Surrogate-model predictions

Crystal	Space group	System	Method	Remark	+1/0 level, VBM-referenced [eV]
monoclinic HfO2	P21/c	complex of Ta on the Hf sublattice and the Co interstitial at nearest-neighbour separation	surrogate HSE06	shallow levels aren't counted	4.29